Estimates from a network trained on simulations for real and hypothetical materials.

Task: estimate the ML-r2SCAN with HSE06's shift result for amorphous Sb71Si20Mg9 oxide (remark: a learned potential made the glass; this method failed a lab check).
Answer: predicted band gap energy by the Tauc method 3.27 eV

Task: estimate the ML-r2SCAN with HSE06's shift result for Si23Ti10.3O66.7 glass (remark: a learned potential made the glass; this method failed a lab check).
Answer: predicted band gap energy by the Tauc method 4.82 eV

Task: estimate the ML-r2SCAN with HSE06's shift result for Hf20.6Sr17.1Nb1.2O61.2 glass (remark: a learned potential made the glass; this method failed a lab check).
Answer: predicted band gap energy by the Tauc method 5.13 eV

Task: estimate the ML-r2SCAN with HSE06's shift result for Ta23.3Zr6.2O70.5 glass (remark: a learned potential made the glass; this method failed a lab check).
Answer: predicted band gap energy by the Tauc method 4.70 eV

Task: estimate the ML-r2SCAN with HSE06's shift result for amorphous Al48La34Lu18 oxide (remark: a learned potential made the glass; this method failed a lab check).
Answer: predicted band gap energy by the Tauc method 5.67 eV

Q: What does ML-r2SCAN with HSE06's shift give for amorphous In28Te72 (remark: a learned potential made the glass; this method failed a lab check)?
A: The predicted band gap energy by the Tauc method is 0.83 eV.

Q: What does ML-r2SCAN with HSE06's shift give for Al16.2Ge14.1P4.9O64.8 glass (remark: a learned potential made the glass; this method failed a lab check)?
A: The predicted band gap energy by the Tauc method is 4.98 eV.

Q: What does ML-r2SCAN with HSE06's shift give for Sn17.5Si9.8In5.3Zn2.5O65 glass (remark: a learned potential made the glass; this method failed a lab check)?
A: The predicted band gap energy by the Tauc method is 2.92 eV.

Q: What does ML-r2SCAN with HSE06's shift give for tin-germanium-arsenic-selenium glass (16 at.% Sn, 7 at.% Ge, 17 at.% As and 60 at.% Se) (remark: a learned potential made the glass; this method failed a lab check)?
A: The predicted band gap energy by the Tauc method is 1.27 eV.

Q: What does ML-r2SCAN with HSE06's shift give for B43.4Y3.3O20.3N33.1 glass (remark: a learned potential made the glass; this method failed a lab check)?
A: The predicted band gap energy by the Tauc method is 4.62 eV.

Q: What does ML-r2SCAN with HSE06's shift give for Ta12.2Ba10.4Hf9.4Zr2.8O65.2 glass (remark: a learned potential made the glass; this method failed a lab check)?
A: The predicted band gap energy by the Tauc method is 5.18 eV.

Task: estimate the ML-r2SCAN with HSE06's shift result for gallium titanium bismuth oxide glass (Ti/(Ga+Ti+Bi) = 0.31, Bi/(Ga+Ti+Bi) = 0.21) (remark: a learned potential made the glass; this method failed a lab check).
Answer: predicted band gap energy by the Tauc method 3.99 eV

Task: estimate the ML-r2SCAN with HSE06's shift result for amorphous Ge43Hf40Ti10Bi7 oxide (remark: a learned potential made the glass; this method failed a lab check).
Answer: predicted band gap energy by the Tauc method 4.47 eV

Q: What does ML-r2SCAN with HSE06's shift give for La18.6Si16.4Sr2.2O62.8 glass (remark: a learned potential made the glass; this method failed a lab check)?
A: The predicted band gap energy by the Tauc method is 6.09 eV.

Q: What does ML-r2SCAN with HSE06's shift give for amorphous W71Y29 oxynitride with 73% N (remark: a learned potential made the glass; this method failed a lab check)?
A: The predicted band gap energy by the Tauc method is 2.89 eV.

Q: What does ML-r2SCAN with HSE06's shift give for Si22.2P6La5O66.8 glass (remark: a learned potential made the glass; this method failed a lab check)?
A: The predicted band gap energy by the Tauc method is 6.76 eV.

Q: What does ML-r2SCAN with HSE06's shift give for amorphous Sb45Ge18S13Te24 (remark: a learned potential made the glass; this method failed a lab check)?
A: The predicted band gap energy by the Tauc method is 0.36 eV.

Q: What does ML-r2SCAN with HSE06's shift give for amorphous As44Se46Te10 (remark: a learned potential made the glass; this method failed a lab check)?
A: The predicted band gap energy by the Tauc method is 1.28 eV.

Task: estimate the ML-r2SCAN with HSE06's shift result for germanium-silicon-selenium glass (20 at.% Ge, 24 at.% Si and 56 at.% Se) (remark: a learned potential made the glass; this method failed a lab check).
Answer: predicted band gap energy by the Tauc method 1.60 eV

Q: What does ML-r2SCAN with HSE06's shift give for Hf18.4Nb10.3Al3.5O67.8 glass (remark: a learned potential made the glass; this method failed a lab check)?
A: The predicted band gap energy by the Tauc method is 4.36 eV.

Q: What does ML-r2SCAN with HSE06's shift give for Zn25.7Sc19.4O54.9 glass (remark: a learned potential made the glass; this method failed a lab check)?
A: The predicted band gap energy by the Tauc method is 3.78 eV.

Q: What does ML-r2SCAN with HSE06's shift give for In12.5Sn11.8W5.1Zr4.4O66.3 glass (remark: a learned potential made the glass; this method failed a lab check)?
A: The predicted band gap energy by the Tauc method is 3.44 eV.

Q: What does ML-r2SCAN with HSE06's shift give for amorphous Ta67Ti18Si15 oxide (remark: a learned potential made the glass; this method failed a lab check)?
A: The predicted band gap energy by the Tauc method is 4.50 eV.

Task: estimate the ML-r2SCAN with HSE06's shift result for arsenic-antimony-tellurium-selenium glass (17 at.% As, 17 at.% Sb, 11 at.% Te and 55 at.% Se) (remark: a learned potential made the glass; this method failed a lab check).
Answer: predicted band gap energy by the Tauc method 1.20 eV